Estimates for ideal, clean interfaces

With surrogate r²SCAN+rVV10, we obtain for orthorhombic IrSi (101) on a tetragonal MnAl (001) substrate a work of separation of 3.66 J/m². With surrogate r²SCAN+rVV10, we obtain for tetragonal CuAl2 (211) on a cubic Al (111) substrate a work of separation of 2.18 J/m². Calculations on Fm-3m LaSb(100) on Pm-3m BaMoO3(100) with surrogate r²SCAN+rVV10 yield a work of separation of 1.37 J/m². With surrogate r²SCAN+rVV10, we obtain for tetragonal CdSnP2 (110) on a tetragonal Cu2HgSiTe4 (110) substrate a work of separation of 0.87 J/m². Calculations on cubic ScSb (100) on a cubic AcH2 (111) substrate with surrogate r²SCAN+rVV10 yield a work of separation of 1.21 J/m². Calculations on tetragonal IrO2 (100) on a cubic Fe (100) substrate with surrogate r²SCAN+rVV10 yield a work of separation of 3.65 J/m². Calculations on cubic CuS2 (100) on a cubic Al (100) substrate with surrogate r²SCAN+rVV10 yield a work of separation of 1.67 J/m². Calculations on orthorhombic LiC (101) on a hexagonal AlN (10-10) substrate with surrogate r²SCAN+rVV10 yield a work of separation of 1.58 J/m². With surrogate r²SCAN+rVV10, we obtain for P6/mmm AlB2(10-12) on F-43m AlSb(110) (remark: this method failed a lab check: work of separation) a work of separation of 1.41 J/m². Calculations on cubic Cu (111) on a rhombohedral Ba2PCl (0001) substrate with surrogate r²SCAN+rVV10 (remark: this method failed a lab check: work of separation) yield a work of separation of 0.62 J/m². Calculations on Pm-3m Ti3AlN(100) on Fm-3m SrF2(111) with surrogate r²SCAN+rVV10 (remark: this method failed a lab check: work of separation) yield a work of separation of 0.64 J/m². With surrogate r²SCAN+rVV10, we obtain for cubic NdSb (100) on a cubic Ti2C (100) substrate a work of separation of 1.82 J/m². Calculations on tetragonal CaGeN2 (001) on a cubic ScAuSn (110) substrate with surrogate r²SCAN+rVV10 yield a work of separation of 2.05 J/m². Calculations on cubic Na (110) on a cubic YRh2 (100) substrate with surrogate r²SCAN+rVV10 yield a work of separation of 1.38 J/m². With surrogate r²SCAN+rVV10, we obtain for cubic YPt3 (100) on a tetragonal AgLaOS (102) substrate (remark: this method failed a lab check: work of separation) a work of separation of 1.87 J/m². With surrogate r²SCAN+rVV10, we obtain for Pm-3n Nb3Pt(111) on P63/mmc Pm(0001) a work of separation of 3.4 J/m². With surrogate r²SCAN+rVV10, we obtain for monoclinic Nb6C5 (11-1) on a hexagonal LiO (0001) substrate (remark: this method failed a lab check: work of separation) a work of separation of 6.32 J/m². Calculations on Pm-3m YbIn(100) on Cmce Ta3I7(001) with surrogate r²SCAN+rVV10 (remark: this method failed a lab check: work of separation) yield a work of separation of 0.9 J/m². With surrogate r²SCAN+rVV10, we obtain for orthorhombic Sr2Ge (010) on an orthorhombic RuGa2 (001) substrate a work of separation of 1.98 J/m². With surrogate r²SCAN+rVV10, we obtain for Pa-3 ZnSe2(110) on Fm-3m HfO2(110) a work of separation of 0.54 J/m². With surrogate r²SCAN+rVV10, we obtain for cubic ScPt3 (111) on a hexagonal Zr2InN (0001) substrate a work of separation of 4.66 J/m². With surrogate r²SCAN+rVV10, we obtain for cubic Pt (100) on a cubic HoRh (111) substrate a work of separation of 4.47 J/m². With surrogate r²SCAN+rVV10, we obtain for cubic LiI (110) on a tetragonal Ba2ZnN2 (110) substrate a work of separation of 0.48 J/m². Calculations on monoclinic MoO2 (010) on a tetragonal Na2HgO2 (110) substrate with surrogate r²SCAN+rVV10 (remark: this method failed a lab check: work of separation) yield a work of separation of 0.51 J/m². Calculations on Pnma Pt2Ge3(100) on P-62m Pd2Si(10-10) with surrogate r²SCAN+rVV10 yield a work of separation of 3.33 J/m². Calculations on cubic ScPt3 (100) on a monoclinic Co2Al9 (001) substrate with surrogate r²SCAN+rVV10 yield a work of separation of 4.87 J/m². With surrogate r²SCAN+rVV10, we obtain for tetragonal Mo2N (001) on a tetragonal ZnF2 (100) substrate (remark: this method failed a lab check: work of separation) a work of separation of 1.55 J/m². Calculations on W (110) (Im-3m) on a cubic HoTl (110) substrate with surrogate r²SCAN+rVV10 yield a work of separation of 3.33 J/m². With surrogate r²SCAN+rVV10, we obtain for I4/mmm TaNi2(001) on I4/mcm Mo5Si3(110) a work of separation of 4.82 J/m². With surrogate r²SCAN+rVV10, we obtain for Cmcm AgCuS(001) on P-3m1 AgScSe2(10-10) a work of separation of 1.39 J/m². Calculations on the Ti-ended Ti2SC (0001)/Cr (110) interface with surrogate r²SCAN+rVV10 (remark: this method has passed no lab check, and failed one on pairs that react) yield a work of separation of 4.15 J/m². Calculations on rhombohedral Ba3P2O8 (0001) on an orthorhombic Zn2PN3 (100) substrate with surrogate r²SCAN+rVV10 yield a work of separation of 0.68 J/m².